A fitted model's guesses for possibly hypothetical materials (not calculations).

We ran ML-r²SCAN on La2Al7CoAg8O19 [P6_3mc] and found that its hole effective mass m_h* is 8.7 m_e.

When non-crystalline InZnGeOx (In:Zn:Ge = 75:17:8) is calculated with ML-r²SCAN (remark: a learned potential made the glass), the ε_s is 15.2.

We ran ML-r²SCAN on Li6Ac2UP6 [P-31m] and found that its hole effective mass m_h* is 0.99 m_e.

We ran ML-r2SCAN with HSE06's shift on non-crystalline Si-B-O-N (cation ratio Si:B = 74:26, N/(N+O) = 0.55) (remark: a learned potential made the glass; this method failed a lab check) and found that its estimated optical gap E_opt from Tauc extrapolation is 4.95 eV.

When K2CdSiTe3Se [P2_1/m] is calculated with ML-r2SCAN+rVV10, the isotopically pure average lattice thermal conductivity at 300 K (r2SCAN, BTE) is 0.46 W/m-K.

We ran ML-HSE on Ca3Al2(SO3)6 [P2_1/c] and found that its estimated bandgap is 6.02 eV.

We ran ML-HSE on CsF5 [C2/c] and found that its estimated bandgap is 3.60 eV.

We ran ML-r2SCAN+U on ordered Cs0.5K0.5GdCoO3 [Cmcm] and found that its hole effective mass m_h* is 5.0 m_e.